{"compound": "TiNi4Pd", "space_group": "F-43m", "system": "(110) surface", "method": "ML-r2SCAN", "workfunction [eV]": 4.33}
{"compound": "InRh24Sc7Se48", "space_group": "Ccc2", "method": "ML-HSE06", "predicted VBM–CBM gap [eV]": 0.85}
{"compound": "Sr2PdO3(001) covered by Cs2S(101)", "method": "ML-r2SCAN+rVV10 with HSE06 band edges", "valence band offset (Cs2S relative to Sr2PdO3) [eV]": 0.10}
{"compound": "amorphous Cr49Al26Mg25 oxide", "method": "ML-r2SCAN+rVV10", "remark": "a learned potential made the glass", "formation energy E_f [eV/atom]": -2.57}
{"compound": "amorphous Si41Ta32Al21Ti6 oxynitride with 16% N", "method": "ML-r2SCAN", "remark": "a learned potential made the glass", "predicted bandgap with tail states [eV]": 2.68}
{"compound": "LaOS(201) contacted by PtSe2(0001)", "method": "ML-r2SCAN+rVV10 with HSE06 band edges", "remark": "this method failed a lab check", "n-type Schottky barrier height [eV]": 2.01}
{"compound": "AgAs2", "space_group": "P21/c", "system": "temperature: 300", "method": "ML-r2SCAN", "κ_L (avg., isotopically pure, 300 K, r2SCAN-BTE) [W m-1 K-1]": 0.87}
{"compound": "GaNb2S4", "space_group": "Imm2", "method": "ML-PBEsol + spin-orbit coupling", "intrinsic resistivity at 300 K [μΩ-cm]": 105}